Neural-network predictions for known or invented materials.

With ML-DFT-HSE06, we obtain for the MgK6Se4 (11-20) surface [P63mc, hexagonal] (from the bulk band edges) a VBM depth below vacuum of 3.45 eV.
Calculations on the Ba3Ge2Ga6O16 (011) surface [P-1, triclinic] (from the bulk band edges) with ML-DFT-r2SCAN yield a VBM depth below vacuum of 6.79 eV.
Calculations on the V3LuSr2O11 (001) surface [P-1, triclinic] (from the bulk band edges) with ML-DFT-HSE06 yield a VBM depth below vacuum of 7.80 eV.
With ML-r²SCAN+U, we obtain for the MoZn2O4 (010) surface [Pbca, orthorhombic] (from the bulk band edges) a VBM depth below vacuum of 5.53 eV.